Q: What does ML-HSE06+SOC give for AlAs/AlGaAs (6.25% Al), strained to Al0.25Ga0.75As (001) (remark: this method failed a lab check)?
A: The conduction band lineup (second layer measured from the first layer) is -0.06 eV.

Task: estimate the ML-HSE06+SOC result for AlGaAs (87.5% Al)/Ge, strained to Si0.84375Ge0.15625 (001) (remark: this method failed a lab check).
Answer: conduction band lineup (second layer measured from the first layer) 0.20 eV

Q: What does ML-HSE06+SOC give for In0.3125Ga0.6875As0.9375P0.0625/In0.3125Ga0.6875As0.8125P0.1875, strained to InAs (001) (remark: this method failed a lab check)?
A: The conduction band lineup (second layer measured from the first layer) is 0.08 eV.

Task: estimate the ML-HSE06+SOC result for GaPSb (75% Sb)/AlGaAs (87.5% Al), strained to GaAs (001) (remark: this method failed a lab check).
Answer: conduction band lineup (second layer measured from the first layer) -0.09 eV

Q: What does ML-HSE06+SOC give for In0.8125Al0.1875As0.4375P0.5625/InAlP (37.5% In), strained to InP (001) (remark: this method failed a lab check)?
A: The conduction band lineup (second layer measured from the first layer) is 0.20 eV.

Task: estimate the ML-HSE06+SOC result for MgSSe (68.75% Se)/Hg0.25Cd0.1875Mg0.5625S, strained to InP (001) (remark: this method failed a lab check).
Answer: conduction band lineup (second layer measured from the first layer) -1.00 eV

Task: estimate the ML-HSE06+SOC result for In0.6875Al0.3125Sb/In0.875Ga0.125As0.8125Sb0.1875 on GaSb(110) (remark: this method failed a lab check).
Answer: conduction band lineup (second layer measured from the first layer) -1.02 eV

Q: What does ML-HSE06+SOC give for GaP/Al0.9375Ga0.0625P on GaAs(110) (remark: this method failed a lab check)?
A: The conduction band lineup (second layer measured from the first layer) is -0.28 eV.